# A fitted model's guesses for real and hypothetical materials

## RhPt4Pd12Cu3Co12 (space group C2/m, monoclinic)
ML-DFT (r2SCAN) results
plasma energy: 4.73 eV

## Sn3Ca6Ba2 (space group P-62m, hexagonal)
ML-DFT (r2SCAN) results
plasma energy: 0.87 eV

## AlZn4Au3Ba2 (space group P-4m2, tetragonal)
ML-DFT (r2SCAN) results
plasma energy: 4.11 eV

## Ga3InNb2Ti10 (space group I4mm, tetragonal)
ML-DFT (r2SCAN) results
plasma energy: 2.20 eV

## GaZn8Pt2 (space group C2/m, monoclinic)
ML-DFT (r2SCAN) results
plasma energy: 5.97 eV

## Al12AgLa16 (space group I4_1/amd, tetragonal)
ML-DFT (r2SCAN) results
plasma energy: 1.52 eV

## AlCo3Y3 (space group Cmcm, orthorhombic)
ML-DFT (r2SCAN) results
Drude plasma frequency calculated with r2SCAN: 2.24 eV

## Ca2HfPt5Si2 (space group P4/mbm)
ML-DFT (r2SCAN) results
plasma energy: 4.06 eV